All values below are estimates from a machine-learned model of what the named method would give, not calculations or measurements. Some random noise has been added.

Checked the ML-predicted HSE06 neutral binding energy (referenced to the two isolated neutral defects, positive if pairing is favoured) for a single Cr interstitial with interstitial Fe as its nearest neighbour in Si2N2O (Cmc21) and got 2.5 eV.
At the ML-predicted HSE06 level, the pair binding energy (energy of the isolated neutral defects minus that of the neutral pair) for a single Pt atom replacing Si and a vacant Zr site on neighbouring sites in zircon, ZrSiO4 is about 3.37 eV.
Density functional theory with ML-predicted HSE06 puts the pair dissociation energy (energy needed to split the neutral pair into isolated neutral defects) for the F monovacancy and the Ni-on-Ca substitution in adjacent positions in the CaF2 lattice at about 0.8 eV.
The value we adopt for the ML-predicted HSE06 pairwise binding energy of the first-neighbour pair formed by Co at an interstitial site and Nb at an interstitial site in BN (F-43m) (remark: all defects neutral) is 2.59 eV.
The ML-predicted HSE06 number for the pair binding energy of Y at a site normally held by Zr adjacent to an extra Zr atom between lattice sites in monoclinic ZrO2 (remark: all defects neutral) is 4.6 eV.
Applied to SnO containing a single Zn interstitial and one C atom in place of a host O atom as nearest neighbours, ML-predicted HSE06 gives the defect binding energy (pair and separate parts all uncharged, positive means bound) as 1.45 eV.
